# Learned estimates of DFT results for real and hypothetical materials

Crystal	Space group	System	Functional	Remark	Result
amorphous Al67Mg22B7Ti4 oxide	-	-	ML-r²SCAN with HSE06's shift	a learned potential made the glass; this method failed a lab check	predicted optical gap E_opt from Tauc extrapolation 4.5 eV
YInAl2O6	#26	-	ML-r2SCAN	-	optical dielectric constant calculated with r2SCAN 3.9
Sc2Hf2GeAl	#99	Va_Al^{0}, in the aluminum-rich limit	ML-r2SCAN	-	ΔE_f 2.5 eV
Li2Se2	P63/mmc	(10-11) surface	ML-r2SCAN	-	E_vac − E_VBM 4.4 eV
C10H8Bi2O6V2Zn	#2	-	ML-r²SCAN+rVV10	-	effective mass of electrons 8 m₀
Fe3Co3Rh2	#123	-	ML-r2SCAN	-	formation energy per atom -0.1 eV atom⁻¹
amorphous Ti0.62Ge0.35Nb0.03O2.015	-	-	ML-r²SCAN+rVV10	a learned potential made the glass	density (d) 4.0 g/cc
Ba4Pb2Zn4B14O31	#1	-	ML-r2SCAN	-	mean κ_lat at 300 K with no phonon–isotope scattering (r2SCAN phonon BTE) 1.1 W/(m·K)
orthorhombic Bi2MoO6 (110) with a cubic Ca3BiN (110) overlayer	-	-	ML-r²SCAN+rVV10 with HSE06 band edges	-	valence band offset E_v(film) − E_v(substrate) 3.2 eV
barium tetragermanate-type BaSi4O9	#150	vanadium-on-Si substitution, at the chemical potential limit most favorable to the defect	ML-r²SCAN with HSE06 band edges	further charges may be stable	formation energy for E_F in the middle of the band gap 0.7 eV
Ca5Ga2As6	#55	N_As	ML-HSE06	further charges may be stable	transition level ε(+/0) measured from the VBM 0.0 eV
a-Al0.6Be0.4O1.3–4H-SiC interface	-	-	ML-r²SCAN with hybrid band edges	a learned potential made the glass; this method failed a lab check	conduction band discontinuity (barrier for electrons) 1.3 eV
amorphous Sn0.62In0.2Ge0.13Si0.05O1.9	-	-	ML-r²SCAN+rVV10	a learned potential made the glass	formation energy per atom (E_form) -1.8 eV atom⁻¹
amorphous Si54Te46 oxide	-	-	ML-r²SCAN+rVV10	a learned potential made the glass	tensile modulus 53 GPa
Li3AmNi5F16	#7	-	ML-r2SCAN	-	bulk elastic modulus 87 GPa
Zn2SnGeN4	#82	300 K	ML-r2SCAN	-	κ_L (isotopically pure) 52 W/(m·K)
hexagonal Co (0001)/cubic Si (100) stack	-	-	ML-r²SCAN+rVV10	this method failed a lab check	separation work 3.4 J m-2
Bi2Si3O9	#176	Sn_Bi, at the chemical potential limit most favorable to the defect	ML-r²SCAN with HSE06 band edges	further charges may be stable	formation energy for E_F in the middle of the band gap 1.5 eV
BaSrMn2O6	#157	-	ML-r2SCAN	-	predicted E_gap 2.4 eV
Zn (0001) deposited on TaN-terminated Ta2N (10−11) (ε-Fe2N structure)	-	-	ML-r²SCAN+rVV10	this method failed a lab check	ideal work of separation (W_sep) 1.8 J m-2
PdAgAu	#44	-	ML-r2SCAN	-	shear elastic modulus 40 GPa
KLa3Sb4TeSe4	#100	-	ML-r2SCAN	-	predicted E_gap 0.0 eV
Y5Fe2C7	#129	-	ML-r2SCAN	-	predicted E_gap 0.0 eV
CsPbAsO4	#11	-	ML-r2SCAN	-	effective mass of electrons 0.9 m₀
BeN2	C2/c	Be migration by the interstitial mechanism, charge: 2, path: the easiest	ML-HSE06 on a learned potential's paths	-	migration barrier E_m 0.6 eV
I4/mmm VNi3(101) on P41212 TeO2(100)	-	-	ML-r²SCAN+rVV10	this method failed a lab check	separation work 4.1 J m-2
YZr2N3	#164	(10-11) slab	ML-r2SCAN	-	workfunction 2.5 eV
GaAs0.5625Sb0.4375/In0.875Ga0.125P on GaAs(001)	-	-	ML-HSE06 + spin-orbit coupling	this method failed a lab check	valence band offset E_v(first layer) − E_v(second layer) 0.9 eV
crystalline Be3La on an a-Al2O3 substrate	-	-	ML-r2SCAN	a learned potential made the glass; this method failed a lab check	effective metal work function 3.3 eV
tetragonal TiAl (001)/hexagonal AlN (10-10) interface	-	-	ML-r²SCAN+rVV10 with HSE06 band edges	this method failed a lab check	n-type SBH 2.4 eV
LaScO3/LaAl0.25Sc0.75O3 on SrSn0.5Ti0.5O3(001)	-	-	an ML model of a dielectric-dependent hybrid + spin-orbit coupling	this method failed a lab check	conduction band offset E_c(second layer) − E_c(first layer) 0.1 eV
cubic LaSb (100)/cubic SrO (100) interface	-	-	ML-r²SCAN+rVV10 with HSE06 band edges	this method failed a lab check	n-type SBH 1.8 eV